| compound | theory | remark | electron injection barrier [eV] |
|---|---|---|---|
| GaN–amorphous Hf₂Am₂O₇ interface | ML-r2SCAN with hybrid band edges | a learned potential made the glass; this method failed a lab check | 1.6 |